Approximate values: calculated results with some random noise added.

In approximate HSE06, the metastable E<sub>CBM</sub> - E(−1/−2) associated with the Vac<sub>O</sub>–Li<sub>Ga</sub> complex in monoclinic Ga<sub>2</sub>O<sub>3</sub> is about 1.28 eV.
Question: For the Ti<sub>Si</sub>–Si<sub>C</sub> complex in 4H-SiC, what is the metastable E<sub>CBM</sub> - E(+3/+2) in approximate HSE06? Answer: 3.0 eV.
Note on the Vac<sub>Zn</sub>–Vac<sub>S</sub> complex in cubic ZnS: metastable E<sub>CBM</sub> - E(0/−1) with approximate HSE06 is 1.0 eV.
The metastable E<sub>CBM</sub> - E(0/−1) for the N<sub>O</sub>–F<sub>O</sub> complex in A-La<sub>2</sub>O<sub>3</sub>, according to approximate HSE06, is about 0.68 eV.
Here the metastable E<sub>CBM</sub> - E(−1/−2) for La on Hf's site next to interstitial H in monoclinic HfO2 (P21/c) is given by approximate HSE06 as 2.40 eV.
